Learned estimates of DFT results for possibly hypothetical materials

[ML-DFT (r2SCAN)] Co2Y3SmSi6 (R3) (remark: 4f levels left out): estimated fundamental gap including spin–orbit effects = 0.00 eV
[ML-DFT (r2SCAN)] Ir2Bi3Ge3 (Cmcm): estimated fundamental gap including spin–orbit effects = 0.00 eV